Machine-learning estimates for real and hypothetical materials (not simulated directly):

formula; space group; method; remark; result
CaSc5Ag6; Immm; ML-r2SCAN; -; imaginary part of the dielectric constant due to interband transitions at 0.5 eV 78
tetragonal intermetallic V3Zn2; P4/mbm; ML-r2SCAN; -; small-sphere absorption in water over the 400–700 nm range 10.6 μm²/μm³
orthorhombic Sc3NiSi3 (scandium nickel silicide); Imm2; ML-r2SCAN; probably metallic, and in good metals electrons carry most of the heat; minimal lattice thermal conductivity (k_min) 1.33 W/m-K
hexagonal Sc2InN (scandium indium nitride); P6_3/mmc; ML-r2SCAN; -; shear wave velocity 3.78 km s⁻¹
In3PdZn12; P4/mmm; ML-r2SCAN; -; −Re(ε)/Im(ε) at a wavelength of 633 nm 1.77
rhombohedral Sc4CrC5 (scandium chromium carbide); R-3m; ML-r2SCAN; -; E_coh 6.36 eV per atom
monoclinic Sr9FeCo2Sb15Rh3; C2/m; ML-r2SCAN; -; absolute value of the spin polarization at E_F 0.2 %
Y4SiS8; F-43m; ML-r2SCAN; -; density ρ 3.44 g/cm^3